Estimates, from a fitted model

Columns: ML-estimated volume per atom [Å³]; ML-estimated total thermal conductivity [W/(m K)]; ML-estimated melting temperature [kelvins]; ML-estimated formation enthalpy [eV/at.]
CNTb3 | 18.81, 11.9, 2100, -1.00
Sc0.95Pr0.05CuGe | 16.58, 3.76, 1600, -0.69
CuEr2S4 | 21.4, 1.70, 1600, -1.79
LaS8V4 | 17.88, 1.59, 1600, -1.36
AuSb2Zr | 22.2, 13.5, 1300, -0.55
C5H3BrOTe | 14.86, 2.01, 550, -0.02
Nb6OSm4 | 21.5, 7.0, 1500, -0.48
Li5Rh | 15.97, 47.5, 640, -0.08
F2S6Ti | 20.4, 2.12, 580, -1.09
NaO8Rb3Se2 (C2/c, No. 15) | 17.38, 1.19, 970, -1.62
Al9BN3P | 13.74, 10.5, 1500, -0.61
Sb3(P2S7)2 | 24.0, 1.66, 760, -0.28
Ti0.9Zr0.1PtGe | 17.26, 7.6, 1700, -0.90
CaO12Ru4Zn3 | 10.50, 3.08, 1500, -1.56
Co3Zr | 13.20, 24.4, 1600, -0.29
Ba2GaLiSi2 | 26.8, 1.46, 1200, -0.48
Pr0.9Er0.1Bi | 33.4, 5.1, 2000, -1.13
Ge4Pt4Tm3 | 18.13, 8.0, 1800, -1.04
Cd4RbS3TbTe3 | 29.7, 0.73, 1300, -1.01
Cl4Ga | 29.6, 1.51, 300, -1.21
Fe4TiH12As4O22 | 10.20, 1.94, 870, -1.43
B5Ga3GeH11 | 11.33, 1.94, 470, -0.08
La4Mg6O36Ta9 | 12.29, 1.75, 2000, -3.28
BrH8LiO4Zr5 | 11.03, 7.0, 1300, -1.61